Estimates from a network trained on simulations for real and hypothetical materials (not calculations):

When Sb2Ga (I4/mmm) is calculated with ML-PBEsol, the room-temperature resistivity is 14.9 μΩ cm.
When L12 TiRh3 is calculated with ML-PBEsol, the room-temperature resistivity is 11.1 μΩ cm.
We ran ML-r2SCAN on Er4Ni3Pt (Pmm2) and found that its room-temperature resistivity is 24.9 μΩ cm.
We ran ML-PBEsol on YNi2Si2 (yttrium nickel silicide) (I4/mmm) and found that its room-temperature resistivity is 14.7 μΩ cm.
We ran ML-PBEsol on HfRhSi (hafnium rhodium silicide) (P-62m) and found that its room-temperature resistivity is 95 μΩ cm.
When ScZrAsP (P4/mmm) is calculated with ML-PBEsol, the room-temperature resistivity is 16.2 μΩ cm.
When ScI2 (scandium iodide) (Fm-3m) is calculated with ML-r2SCAN, the room-temperature resistivity is 123 μΩ cm.
When CaNi3Ge2 (calcium nickel germanide) (P6_3/mmc) is calculated with ML-r2SCAN, the room-temperature resistivity is 12.0 μΩ cm.
We ran ML-r2SCAN on Ni3Zn2Ge (nickel zinc germanide) (P-3m1) and found that its room-temperature resistivity is 15.2 μΩ cm.
When Zr4Lu2N5 (zirconium lutetium nitride) (C2/m) is calculated with ML-r2SCAN, the room-temperature resistivity is 34.7 μΩ cm.
When intermetallic Nd2MgNi2 (P4/mbm) is calculated with ML-r2SCAN, the room-temperature resistivity is 53 μΩ cm.
We ran ML-r2SCAN on Nb2B2N (P-6m2) and found that its room-temperature resistivity is 20.7 μΩ cm.
We ran ML-r2SCAN on Co4Si7B (P-43m) and found that its room-temperature resistivity is 17.0 μΩ cm.
When intermetallic GaMg3Hg2 (Pmma) is calculated with ML-r2SCAN, the room-temperature resistivity is 11.4 μΩ cm.
We ran ML-r2SCAN on Sm3MgAg2Sn8Au6 (I4/mmm) and found that its room-temperature resistivity is 34.6 μΩ cm.
We ran ML-PBEsol on CaMg5Zn8SiPd2 (P3m1) and found that its room-temperature resistivity is 19.0 μΩ cm.
When Sn2Se3 (P-3m1) is calculated with ML-PBEsol + SOC, the room-temperature resistivity is 79 μΩ cm.
When intermetallic RbCaAg8Pd2 (Pmmm) is calculated with ML-r2SCAN, the room-temperature resistivity is 7.5 μΩ cm.
When intermetallic Y2Au6Ga (P-3m1) is calculated with ML-r2SCAN, the room-temperature resistivity is 30.9 μΩ cm.
When Mg2Ni6B (magnesium nickel boride) (Fm-3m) is calculated with ML-r2SCAN, the room-temperature resistivity is 14.0 μΩ cm.
When intermetallic Nb3Cu2 (P4/mbm) is calculated with ML-r2SCAN, the room-temperature resistivity is 49 μΩ cm.
We ran ML-r2SCAN on intermetallic Nb6Mo5Rh (Immm) and found that its room-temperature resistivity is 11.2 μΩ cm.
We ran ML-r2SCAN on SrCoSn (Pnma) and found that its room-temperature resistivity is 103 μΩ cm.
We ran ML-r2SCAN on CeV2GaNiPt7 (Cmmm) and found that its room-temperature resistivity is 44.7 μΩ cm.
We ran ML-r2SCAN on intermetallic YSr2Al3 (P6/mmm) and found that its room-temperature resistivity is 42.9 μΩ cm.
We ran ML-PBEsol + SOC on MgAl3 (P3m1) and found that its room-temperature resistivity is 5.1 μΩ cm.
We ran ML-PBEsol on Pr6LuB17C2 (P4) and found that its room-temperature resistivity is 32.8 μΩ cm.
When Fe12CoGe3 (iron cobalt germanide) (Pm-3m) is calculated with ML-PBEsol, the room-temperature resistivity is 26.9 μΩ cm.
We ran ML-r2SCAN on Pr2V2C3 (praseodymium vanadium carbide) (C2/m) and found that its room-temperature resistivity is 68 μΩ cm.
When Cu7Si6O18 (R3) is calculated with ML-r2SCAN, the room-temperature resistivity is 131 μΩ cm.
We ran ML-r2SCAN on La8Cr5Te8P4S3 (R-3m) and found that its room-temperature resistivity is 140 μΩ cm.
We ran ML-r2SCAN on intermetallic AuZn3 (P-6m2) and found that its room-temperature resistivity is 7.9 μΩ cm.